Properties predicted by machine learning for possibly hypothetical materials (not simulated directly)

ML-r²SCAN+U+rVV10 gives MnCr<sub>2</sub>O<sub>8</sub> (P-3) a predicted band gap of 1.92 eV. ML-r²SCAN+rVV10 predicts that TlIn2P3S12 (P21) has a predicted band gap of 2.05 eV. ML-r²SCAN+rVV10 gives GaVF6 (R-3) a predicted band gap of 0.97 eV. ML-r2SCAN predicts that YRhPdAu (Pmmm) has a predicted band gap of 0.00 eV. ML-r2SCAN predicts that TiNi9Sb2 (P4/mmm) has a predicted band gap of 0.00 eV. ML-r2SCAN gives Y<sub>2</sub>ZnTe<sub>4</sub> (P4<sub>2</sub>/ncm) a predicted band gap of 0.47 eV. ML-r2SCAN predicts that Co5VW6 (Immm) has a predicted band gap of 0.00 eV. ML-r²SCAN+rVV10 gives Cu<sub>2</sub>MgIn<sub>2</sub>S<sub>5</sub> (C222<sub>1</sub>) a predicted band gap of 0.76 eV.